Properties predicted by machine learning for materials that may not exist (not first-principles results).

Formula & Theory & Remark & Work of separation W$_{sep}$ [J/m²] \\
\hline
interface between Be (0001) and Na$_{2}$O (111) (antifluorite type) & ML-r2SCAN+rVV10 & this method failed a lab check & 0.60 \\
interface between Cd (0001) and HfSi$_{2}$ (111) (C49 type) & ML-r2SCAN+rVV10 & this method failed a lab check & 1.18 \\